compound, space group, system, functional, remark, result
Si0.52B0.4Al0.08O1.173N0.391 glass, -, -, ML-DFT (r2SCAN), a learned potential made the glass, static dielectric constant 4.59
SrAuAs(10-13) slab, P6_3/mmc, -, ML-DFT (r2SCAN), -, surface energy 0.78 J/m2
Cr2NH, R-3m, "N migration by the vacancy mechanism, path: the easiest", ML-r²SCAN on a learned potential's paths, -, migration barrier 2.39 eV
Ta14MnC3SeS7, Pmm2, -, ML-DFT (r2SCAN), -, phonon-limited resistivity at 300 K 75 μΩ cm
Ti2BN(023) slab, Cmcm, -, an ML model of the study of adsorption in HSE06+D4 (starting from r²SCAN's structures), -, adsorption energy of OH by HSE06+D4 -1.91 eV
Sc3MgZr2, P4/mmm, (001) surface, ML-DFT (r2SCAN), -, surface energy 1.06 J/m2
Fe6Al2N(211) slab, Fm-3m, -, ML-DFT (PBEsol), -, surface energy 2.46 J/m2
TiAl3(001)/SrO(100) interface, -, -, ML-r²SCAN+rVV10, this method failed a lab check, work of separation 1.08 J/m²
P (phosphorus), Cmce, dilute Zn impurity, ML-r²SCAN+rVV10, -, heat of solution from its element 0.55 eV
Mn5CuAl6(31-1) slab, P2/m, -, ML-DFT (r2SCAN), -, work function 4.53 eV
amorphous Si68Y25Al7 oxynitride with 26% N, -, -, ML-hybrid DFT (HSE06), a learned potential made the glass, estimated gap with tail states 4.67 eV
Th3N4(01-15)/rhombohedral InSe(0001) heterointerface, -, -, ML-r²SCAN+rVV10 with HSE06 band edges, -, valence offset (film less substrate) 1.05 eV